Estimates, from a fitted model

Columns: ML-estimated refractive index; ML-estimated formation enthalpy [eV/atom]; ML-estimated atomic volume [Å³]; ML-estimated bandgap [eV]; ML-estimated melting point [K]
CaB2Ge2O8 1.7 -2.5 10.99 5.6 1500
SrScH12Br3O7 1.6 -1.5 12.59 5.0 650
Cd3TeO6 (space group Ia-3) 2.0 -1.4 13.03 2.8 1600
BeSiAs2 3.2 -0.29 18.75 1.7 1700
CsAg(CN)2 1.5 0.04 26.7 4.4 540
Li3Sb3SnZn 3.9 -0.38 23.4 0.42 870
Sr3Fe2Si6O18 1.7 -3.0 12.79 3.3 1600
KSCAs 2.0 -0.28 25.1 2.8 630
AlCu2F7 1.5 -2.6 11.44 4.4 1000
AgH 2.3 0.19 11.25 2.0 700
Eu5Ti2AgS5O7 2.4 -2.7 16.33 1.4 1700
O5H5FSe 1.5 -1.0 10.27 5.9 360
K0.3Cs0.7I 1.7 -1.8 47.5 5.8 850
Nb1.2MnV0.8O6 2.4 -2.6 11.63 1.7 1400
K2Sc2Ti3O10 2.1 -3.3 12.56 3.5 1700
ZnTeO4 2.0 -1.4 11.24 3.3 1300
K0.92Na0.08AlSiO4 1.5 -3.1 14.34 7.2 1600
Be6Ge3Nb2Nd6O26 1.9 -3.1 12.25 4.2 1800
DyClO3 1.7 -1.7 15.04 5.9 900
RbBr0.97Cl0.03 1.6 -2.0 40.6 7.1 940
Cu2HgBr4 2.2 -0.59 26.7 2.2 610
TeH8Cl6O2 1.7 -0.77 16.17 3.8 350
Ca2Cd(AsO4)2 1.8 -2.3 13.17 4.3 1500
Ba3AlO4F 1.8 -3.4 16.77 5.3 2000
Ca2Cs2Se3O12 1.6 -1.8 17.74 4.9 1100
CsAgC2P2 2.0 0.27 30.1 3.0 670
BS0.05N0.95 2.0 -1.3 8.84 5.5 1800
KHgCl3(H2O)2 1.6 -1.1 16.79 4.2 470
orthorhombic BaLaTiGaO6 (space group #62) 2.2 -3.2 12.82 3.4 1900
As5Pd2F27 1.4 -2.1 13.67 3.3 450
monoclinic Li2PtF4 (space group #12) 1.6 -2.3 11.58 3.1 870
Co2(SO4)3 1.8 -1.4 12.23 2.7 1000